Estimates, from a fitted model

# ML-estimated elastic constant C33 [GPa]; ML-estimated Debye θ [kelvin]
MnZr$_{2}$: 145 263
AlP$_{0.97}$As$_{0.03}$O$_{4}$: 85 484
GaF2: 65 269
ErNaF$_{4}$: 143 360
NbBrF$_{6}$: 40.9 185
Sc$_{0.3}$B$_{0.7}$F$_{3}$: 46.4 343
KVH$_{2}$O$_{4}$ [#122]: 44.7 326
RbPrO$_{2}$: 129 320